Approximate values from a learned model.

ML-r²SCAN+rVV10 gives Ge₁₉Sb₃₃Se₄₁Te₇ glass (remark: a learned potential made the glass) a mass density (ρ) of 5.2 g/cm3. an ML model of a dielectric-dependent hybrid + spin-orbit coupling predicts that a β-Al₀.₂₅In₀.₅Ga₁.₂₅O₃/β-Ga₁.₂₅Al₀.₇₅O₃ heterostructure, coherently strained to (−201)-oriented β-Al₁.₅Ga₀.₅O₃ (remark: this method failed a lab check) has an Ec(β-Al₀.₇₅Ga₁.₂₅O₃) - Ec(β-Al₀.₂₅In₀.₅Ga₁.₂₅O₃) of 0.9 eV. an ML model of a dielectric-dependent hybrid + spin-orbit coupling gives CaHfO3/NaSbO3 on LaAlO3(001) (remark: this method failed a lab check) an Ev(CaHfO₃) - Ev(NaSbO₃) of 0.8 eV. ML-r²SCAN+rVV10 predicts that RbBiCl₄ in C2/c has an effective mass of electrons of 2.3 m_e. ML-r²SCAN predicts that HfTa₂Ti₂W₁₂Os₂(100) surface in Cmmm has a workfunction of 4.7 eV. ML-r²SCAN gives a neutral O vacancy in CoGeO3 in Pbca (O-rich) a formation energy of 3.5 eV. ML-r²SCAN predicts that Zn₃InAlN₄ in Pbca has an estimated band gap Eg of 0.7 eV. ML-r²SCAN+rVV10 predicts that Hf₀.₇₈Ta₀.₁₂La₀.₁O₂.₀₁ glass (remark: a learned potential made the glass) has an elastic modulus (E) of 134 GPa. ML-r²SCAN+rVV10 gives Zr₀.₅₈Hf₀.₂₁Ti₀.₁₃Ta₀.₀₈O₂.₀₄ glass (remark: a learned potential made the glass) an energy of formation of -3.6 eV/atom. ML-r²SCAN+rVV10 gives amorphous As44Te33Se23 (remark: a learned potential made the glass) a mass density (ρ) of 5.0 g/cm3. ML-r²SCAN gives Ca₂TiCu₃Ag₂P₄ in P-6m2 a shear modulus of 43 GPa. ML-r²SCAN gives HgTiMoO₆ in Pbcn a static dielectric constant κ of 38. ML-r²SCAN+rVV10 predicts that Zr₅Al₃C(10-10) (P6₃/mcm) with a SiC₂N₄(110) (Pn-3m) overlayer (remark: this method failed a lab check) has a work of separation of 1.5 J m⁻². ML-r²SCAN predicts that AlFe9Cu2Ir in Imm2 has a formation energy from the elements of 0.0 eV/atom. ML-r²SCAN+rVV10 gives Cs₂RuI₄F₂ in I4/mmm a hole effective mass of 1.4 m_e. ML-r²SCAN with HSE06 band edges gives AlGaN₂(000-1) contacted by Ni₄B₃ (remark: this method failed a lab check) an n-type Schottky barrier height of 1.5 eV. ML-HSE06 + spin-orbit coupling gives a Ge₀.₈₄₃₇₅Si₀.₁₅₆₂₅/In₀.₃₁₂₅Al₀.₆₈₇₅As₀.₁₂₅P₀.₈₇₅ heterostructure, coherently strained to (001)-oriented GaP (remark: this method failed a lab check) an Ev(Si₀.₁₅₆₂₅Ge₀.₈₄₃₇₅) - Ev(In₀.₃₁₂₅Al₀.₆₈₇₅As₀.₁₂₅P₀.₈₇₅) of 1.3 eV. ML-r²SCAN+rVV10 predicts that BaSiO₃(001) (P2₁2₁2₁) with an YPt₂(110) (Fd-3m) overlayer (remark: this method failed a lab check) has a work of separation of 1.2 J m⁻². ML-r²SCAN+rVV10 gives a bilayer of AlCoTe₄ (remark: this method failed a lab check) a work of separation of 0.41 J m⁻². ML-r²SCAN with HSE06 band edges gives MgPd on AlGaN2(000-1) (remark: this method failed a lab check) an n-type Schottky barrier height of 2.2 eV. ML-r²SCAN+U gives a V_O⁰ center in Ba₂Tb₂Co₄O₁₁ in P2 (O-rich growth conditions) a formation energy of 1.5 eV. ML-r²SCAN+U predicts that NiPtO₃(100) surface in P-1 has an ionization potential (IP) of 5.9 eV. ML-r²SCAN gives Cs₄Hg₃F₁₀ in I4/mmm a hole effective mass of 1.3 m_e. ML-r²SCAN+rVV10 predicts that Ba₂SrBeO₄ in P2₁/c has a shear modulus of 37 GPa.